Task: estimate the ML-r²SCAN result for HoZnAs (No. 187).
Answer: T<sub>vis</sub> of a 10 nm film 25.8 %

Q: What does ML-r²SCAN give for Ni<sub>2</sub>AuAl<sub>3</sub> (No. 123)?
A: The T<sub>vis</sub> of a 10 nm film is 23.4 %.